Task: estimate the ML-r²SCAN result for copper(I) gallium oxide [R-3m].
Answer: static relative permittivity 9.9

Task: estimate the ML-r2SCAN and r2SCAN+rVV10 result for (UO2)2(C2O4)(OH)2·2H2O [P-1].
Answer: static relative permittivity 6.44